Estimates, from a fitted model

For each compound: ML-estimated direct gap [electron volts]; ML-estimated polycrystalline Young's modulus [GPa]; ML-estimated band-gap energy [eV]
NaGeCl3, 4.75 16.6 4.0
SiH3Br, 6.06 11.4 6.1
InBiF6, 6.14 40.3 4.6
Sb2PbS4, 1.66 37.9 1.5
B0.98Sn0.02, 1.74 377 1.5
SrErZnO3, 4.68 154 4.2
Li3HfBrN2, 3.53 115 2.9
Li16Nb2N7.92Br0.08O (R-3, #148), 4.25 136 3.5
Tl2TiSe3, 0.78 32.7 0.61
Na2NiC2, 1.50 55 1.5
Na2PdN2, 1.83 85 1.1
La2STe2, 1.29 66 1.4
Ge0.31Sn0.69S, 1.36 48.0 1.3
Li0.95Tl0.05Cl, 7.28 44.9 7.3
RhCuS2 (P3m1), 1.04 94 0.9
ordered AgBiI1.5Cl2.5, 2.41 21.3 2.1